NaRhGeO4 (Imma); ML-DFT-HSE06; linear birefringence: 0.26
KTmS2 (R-3m); ML-DFT-HSE06; linear birefringence: 0.22
BaRuF6 (P-1); ML-DFT-r2SCAN; linear birefringence: 0.06
Ga₄PbO₈ (C2/m); ML-r2SCAN+U and HSE06; linear birefringence: 0.13
Be2Ga2SeS (R-3m); ML-r2SCAN and r2SCAN+rVV10; linear birefringence: 0.29
Ag₂ZnAl₄Mg₄S₁₂ (Cm); ML-DFT-r2SCAN; linear birefringence: 0.04
ZnBa₂Se₃ (Pnma); ML-DFT-HSE06; linear birefringence: 0.05
Mg₅Sr₂Si₈O₂₂F₂ (C2/m); ML-DFT-r2SCAN; linear birefringence: 0.02
Ba2NF (R-3m); ML-DFT-HSE06; linear birefringence: 0.09
Al₄MgSrS₈ (P2₁/m); ML-HSE06, of the electrons alone, at long wavelengths; linear birefringence: 0.05
Rb₃SbS₄ (Pnma); ML-DFT-HSE06; linear birefringence: 0.02
GaNb₃Si₆N₁₄ (P1̄); ML-DFT-HSE06; linear birefringence: 0.29
magnesium bichromate (P2₁); ML-DFT-HSE06; linear birefringence: 0.10
CoCaF₅ (C2/c); ML-DFT-HSE06; linear birefringence: 0.05
SnIn₂CdO₆ (R3); ML-DFT-HSE06; linear birefringence: 0.05
barium tetrachloroaluminate (I4₁/acd); ML-DFT-HSE06; linear birefringence: 0.01